Estimates from a network trained on simulations for known or invented materials:

| Formula | Symmetry | Method | Estimated VBM–CBM gap [eV] |
|---|---|---|---|
| CaBa3As2O9 | P6_3/m | ML-DD-RSH-CAM with spin-orbit coupling | 7.79 |